# Predictions of a model fitted to DFT for real and hypothetical materials (not calculations)

Dy₂O₂(CO₃) in Cmcm | ML-r2SCAN (remark: 4f levels left out) | estimated electronic band gap: 4.94 eV
Sr₂Mg(CO₃)₃(010) slab in C2/c | ML-r2SCAN | ionisation energy: 5.98 eV
ScVO₄(100) slab in I4̄ | an ML model of the study of adsorption in HSE06 (starting from r²SCAN's structures) | CO adsorption energy (HSE06): -0.42 eV
amorphous GeO₂-SiO₂-Al₂O₃ (24.7 mol% SiO₂ and 7.5 mol% Al₂O₃, balance GeO₂) | ML-r2SCAN (remark: a learned potential made the glass) | static relative permittivity: 5.39
P63/mmc NbSe2(0001) on I4/m CsAgO(110) | ML-r²SCAN+rVV10 with HSE06 band edges (remark: this method failed a lab check) | n-type Schottky barrier: 1.90 eV
amorphous Sn3Se97 | ML-r²SCAN+rVV10 (remark: a learned potential made the glass) | energy of formation: 0.06 eV/atom
TbMo₂SbO₉ in C2/c | ML-HSE06 (remark: 4f levels left out) | estimated electronic band gap: 4.27 eV
2L-NbBr₃ | ML-r²SCAN+rVV10 (remark: this method failed a lab check) | W_sep: 0.215 J/m2
tetragonal Mo₂N(101) on monoclinic Nb₂O₅(100) | ML-r²SCAN+rVV10 with HSE06 band edges (remark: this method failed a lab check) | n-type Schottky barrier: 0.42 eV
amorphous TiO₂-ZrO₂-Ta₂O₅ (37.4 mol% ZrO₂ and 7 mol% Ta₂O₅, balance TiO₂) | ML-r²SCAN with HSE06's shift (remark: a learned potential made the glass; this method failed a lab check) | estimated optical band gap (Tauc): 4.20 eV
Sc₂Pd₂Sb in P4/mbm | ML-r2SCAN | bulk elastic modulus: 111 GPa
LiPt₂Al in I4/mmm | ML-r2SCAN | estimated electronic band gap: 0.00 eV